Machine-learning estimates, not calculations

film of hexagonal Hf3Al3C5(0001) on L21 Co2MnGe(110) by ML-r2SCAN+rVV10 → W_sep 3.49 J/m^2
film of antifluorite dirhodium phosphide (110) on cubic zinc selenide (110) by ML-r2SCAN+rVV10 (remark: this method failed a lab check: work of separation) → W_sep 1.54 J/m^2
Pnnm Ti2Se(100) on P21 HfZrO4(001) [ferroelectric hafnia (100)] by ML-r2SCAN+rVV10 (remark: this method failed a lab check: work of separation) → W_sep 2.45 J/m^2
I41/amd Sn(110) on I-42m Cu2CdSnTe4(101) by ML-r2SCAN+rVV10 (remark: this method failed a lab check: work of separation) → W_sep 0.88 J/m^2
titanium(0001) on a Si-terminated cobalt monosilicide (111) (FeSi type) substrate by ML-r2SCAN+rVV10 (remark: this method has passed no lab check, and failed one on pairs that react) → W_sep 4.83 J/m^2
P-3m1 SnS2(0001) on F-43m BP(111)B by ML-r2SCAN+rVV10 → W_sep 0.66 J/m^2
film of cubic Sc3InN(110) on hexagonal niobium diselenide (0001) by ML-r2SCAN+rVV10 → W_sep 2.37 J/m^2
R32 Ni3Se2(10-11) on Fm-3m NdN(100) by ML-r2SCAN+rVV10 (remark: this method failed a lab check: work of separation) → W_sep 1.28 J/m^2